# Machine-learning estimates for real and hypothetical materials (not first-principles results)

With ML-r2SCAN+rVV10, we obtain for a-(Y2O3)0.55(TiO2)0.248(SrO)0.202 (remark: a learned potential made the glass) a density of 4.86 g/cm³.

With ML-r2SCAN+U, we obtain for Li2VO8P2 in P21/c (remark: without LO-TO splitting) a top optical phonon of 1234 cm⁻¹.

With ML-HSE06 + SOC, we obtain for the interface of In0.4375Al0.4375Ga0.125P with AlAs grown on GaAs(001) (remark: this method failed a lab check) an electron barrier from the first layer into the second of -0.02 eV.

With ML-r2SCAN and r2SCAN+rVV10, we obtain for H8C10N2ClO3 in P21 a static permittivity of 4.17.

Calculations on the (010) surface of CoTi(SO4)3 in Cc (from the bulk band edges) with ML-HSE06 hybrid DFT yield an ionization potential of 9.66 eV.

Calculations on the Ca2P2Se6(010) surface in P21/c (from the bulk band edges) with ML-HSE06 hybrid DFT yield an ionization potential of 6.48 eV.

With ML-r2SCAN+rVV10, we obtain for amorphous Ag94Ca6 oxynitride with 18% N (remark: a learned potential made the glass) a density of 7.49 g/cm³.

With ML-r2SCAN meta-GGA, we obtain for Sc10PtRa3O20 in C2/m an estimated band gap of 3.06 eV.

Calculations on KH3P2O6 in P21/c with ML-r2SCAN meta-GGA yield a mean electron mass of 1.06 electron masses.

Calculations on Cr2CaBa2O6 in I4/mmm with ML-r2SCAN+U yield an energy of formation of -2.73 eV per atom.

With ML-r2SCAN meta-GGA, we obtain for largely disordered Al3Ir on amorphous ZrO2 with 2 O/nm² between them (remark: a learned potential made the glass; this method failed a lab check) an effective work function of 3.57 eV.

With an ML model of a dielectric-dependent hybrid + SOC, we obtain for the interface of PbHfO3 with BiScO3 grown on PbHf0.5Sn0.5O3(001) (remark: this method failed a lab check) a hole barrier from the first layer into the second of 0.12 eV.

With ML-HSE06 hybrid DFT, we obtain for Ru8CaTl7O28 in R-3m an estimated band gap of 0.00 eV.

Calculations on Li3WO4·6H2O in R3 with ML-r2SCAN meta-GGA yield a static permittivity of 5.85.

With ML-HSE06 + SOC, we obtain for the interface of Ge with Al0.125Ga0.875As0.9375Sb0.0625 grown on Si(001) (remark: this method failed a lab check) an electron barrier from the first layer into the second of -0.03 eV.

Calculations on Zn4Lu4Pr2O13 in Ama2 with ML-r2SCAN meta-GGA (remark: 4f levels left out) yield an estimated band gap of 2.74 eV.

With ML-r2SCAN+rVV10, we obtain for Be6Zn3Cd6Te8PbSe8 in P-1 a mean electron mass of 0.46 electron masses.

Calculations on W(110) bonded to Ta-terminated Ta2B(001) with ML-r2SCAN+rVV10 (remark: this method failed a lab check) yield a work of separation of 5.77 J/m².

With ML-r2SCAN+rVV10, we obtain for the Ca2N–1L-Bi2Se3 interface a unrelaxed work of separation of 2.79 J/m².

With ML-r2SCAN+rVV10, we obtain for the Re(0001)–1L-MoSi2N4 interface a unrelaxed work of separation of 0.48 J/m².

Calculations on Ir3Ba2O8 in C2/m with ML-r2SCAN meta-GGA yield a mean electron mass of 6.0 electron masses.

Calculations on I-42m Zr3GeO8(001) with a P63mc GaN(11-20) overlayer with ML-r2SCAN+rVV10 with HSE06 band edges yield a valence offset (film less substrate) of 1.80 eV.

Calculations on AlCoGd3S7 in P63 with ML-r2SCAN and HSE06 yield an electronic permittivity of 6.33.

With ML-r2SCAN meta-GGA, we obtain for Hf3Mo on a-SiO2 (remark: a learned potential made the glass; this method failed a lab check) an effective work function of 3.67 eV.